The ML-estimated smallest direct gap of Bi1 I7 P2 S1 (room temperature) is 2.60 electron volts.
The ML-estimated smallest direct gap of F29 Rb11 Tl6 (room temperature) is 6.71 electron volts.